# Surrogate-model predictions (not first-principles results)

Calculations on a N-for-S substitution in Tl2AgNbS4 [Fddd] with ML-DD-RSH-CAM (remark: further charges may be stable) yield a transition level ε(0/−) measured from the VBM of 0.6 eV.
With ML-r2SCAN, we obtain for Zn4Sn3GeP8 [R32] a static dielectric constant ε0 of 14.
Calculations on a Mn-for-Mg substitution in Mg4Cd3Hg3Se10 [P-4m2] (in the growth that favours it most) with ML-r2SCAN+rVV10 with HSE06 band edges (remark: further charges may be stable) yield an E_form (EF at midgap) of -0.1 eV.
Calculations on the (10-2) surface of Ca6Ce2Ge2Te7S7 [Pm] (from the bulk band edges) with ML-HSE06 yield an E_vac − E_VBM of 5.4 eV.
Calculations on the a-SiO2/a-HfO2 interface with Ta–Te oxide interlayer (cation ratio 75:25) with ML-r2SCAN (remark: a learned potential made the glass; this method failed a lab check; the HfO2 is largely crystalline) yield a threshold voltage shift ΔVth of -0.53 V.
Calculations on C9H10NO9Tb [P-1] with ML-r2SCAN+rVV10 yield an effective mass of holes of 12 m_0.
With ML-HSE06, we obtain for C7H9BrN4O4S [P-1] an estimated energy gap of 4.0 eV.
Calculations on CoAl(110) on Pb-ended PbTiO3(100) (tetragonal perovskite structure) with ML-r2SCAN+rVV10 (remark: this method failed a lab check) yield an interfacial work of separation of 0.9 J/m^2.